Neural-network predictions (not calculations).

ML-r2SCAN+rVV10 with HSE06 band edges run on monoclinic Cu₂GeS₃ (010) grown on orthorhombic Bi₂TeO₅ (100) finished: valence offset (film less substrate) = 1.8 eV